About these data: all values are estimated by a machine-learned model of the named method and are neither calculated nor measured. Some random noise has been added.

ML-HSE06 predicts the E_bind (neutral pair from neutral constituents, positive means attraction) for the hydrogen-zinc pair (H_O–Zn_Si) in tetragonal ZrSiO₄ (I4₁/amd) to be about 2.81 eV.
If you need the incremental interstitial binding energy for the complex formed when a single hydrogen interstitial joins the vacancy-centred Zn3V cluster in germanium (remark: all defects neutral), ML-HSE06 gives about 2.2 eV.
Going by ML-r²SCAN, the interface segregation energy (lowest-energy interface site minus semiconductor bulk site) for palladium at an interstitial site located at the Si(110)/TaGe₂ (CrSi2 type) boundary (remark: an idealized interface) should be about -2.4 eV.
We consider Rh(111) bonded to LiF(110) with magnesium impurities at 1.2e15 cm⁻² in between (remark: not checked against measurements), for which the ML-r²SCAN relaxed separation energy per unit area is 0.5 J m-2.
The value we adopt for the ML-r2SCAN+rVV10 relaxed work of adhesion of Ni(111) in contact with N-terminated Ta₂N(112̄1) across an interface containing 0.63 ML of aluminum (remark: this method has passed no lab check, and failed one on pairs that react) is 2.42 J m-2.
Here the interfacial work of separation (both surfaces relaxed, impurity retained by the one that binds it more strongly) for the Al(111)/β-silicon nitride-type Si₃N₄(101̄0) junction incorporating phosphorus at a dose of 2.3e14 cm^-2 (remark: this method failed its lab check) is given by ML-r2SCAN+rVV10 as 2.26 J m-2.
As for Y on Si's site next to interstitial Zr in ZrSiO4 (I41/amd), the complex binding energy (positive = bound) for neutral pair from neutral constituents with ML-HSE06 comes out at about 7.7 eV.
If you need the dopant segregation energy (best interface site relative to the semiconductor interior, negative if the interface is preferred) for selenium occupying one Si site at the interface of SrSi on Si(110) (remark: an idealized interface), ML-r²SCAN gives -3.27 eV.
ML-r²SCAN | the Rh(111)/LiGaO₂(010) boundary decorated with 10.0 carbon atoms per square nanometre (remark: not checked against measurements) | relaxed separation energy per unit area | 1.69 J m-2
The ML-r²SCAN result for the relaxed adhesion energy (work per area to split the interface, minimized over which surface keeps the impurity) of a layer of V(110) on a substrate of V-terminated SrVO₃(001) with an amount of carbon equivalent to 0.89 ML sandwiched between them (remark: not checked against measurements) is 1.15 J m-2.
If ML-HSE06 is used for the Al_i–Mn_Si center in elemental silicon, the resulting binding energy (positive if they attract) (between neutral defects) is 2.7 eV.
For a pair made of Se incorporated on the P sublattice and Bi incorporated on the P sublattice (Se(P)–Bi(P)) in ZB InP, the binding energy of the complex for neutral defects (energy released on pairing) expected from ML-HSE06 is about 0.4 eV.
